Properties predicted by machine learning for possibly hypothetical materials

## crystalline Mo3NbN4 on amorphous Al2O3
ML-DFT (r2SCAN) results
remark: a learned potential made the glass; this method failed a lab check
EWF: 3.59 eV

## interface between crystalline AlTa and a-HfO<sub>2</sub>
ML-DFT (r2SCAN) results
remark: a learned potential made the glass; this method failed a lab check
EWF: 3.70 eV

## interface between NiIr and a-Al<sub>2</sub>O<sub>3</sub>
ML-DFT (r2SCAN) results
remark: a learned potential made the glass; this method failed a lab check
EWF: 4.65 eV

## crystalline Nb3AlN4 on amorphous HfO2
ML-DFT (r2SCAN) results
remark: a learned potential made the glass; this method failed a lab check
EWF: 4.03 eV

## interface between V<sub>3</sub>Bi and a-Al<sub>2</sub>O<sub>3</sub>, with 2 O/nm² at the interface
ML-DFT (r2SCAN) results
remark: a learned potential made the glass; this method failed a lab check
EWF: 4.21 eV

## Al3Re on amorphous SiO2
ML-DFT (r2SCAN) results
remark: a learned potential made the glass; this method failed a lab check
EWF: 3.90 eV

## interface between CaZr and a-HfO<sub>2</sub>
ML-DFT (r2SCAN) results
remark: a learned potential made the glass; this method failed a lab check
EWF: 3.26 eV

## interface between Zn<sub>3</sub>Lu and a-Al<sub>2</sub>O<sub>3</sub>
ML-DFT (r2SCAN) results
remark: a learned potential made the glass; this method failed a lab check
EWF: 3.58 eV

## Be3Ir on amorphous HfSiO4
ML-DFT (r2SCAN) results
remark: a learned potential made the glass; this method failed a lab check
EWF: 4.00 eV

## interface between crystalline HfNbN<sub>2</sub> and a-ZrO<sub>2</sub>
ML-DFT (r2SCAN) results
remark: a learned potential made the glass; this method failed a lab check
EWF: 3.82 eV

## interface between crystalline V<sub>3</sub>ScN<sub>4</sub> and a-Al<sub>2</sub>O<sub>3</sub>
ML-DFT (r2SCAN) results
remark: a learned potential made the glass; this method failed a lab check
EWF: 3.69 eV

## interface between largely disordered Mg<sub>3</sub>Ba and a-ZrO<sub>2</sub>
ML-DFT (r2SCAN) results
remark: a learned potential made the glass; this method failed a lab check
EWF: 3.46 eV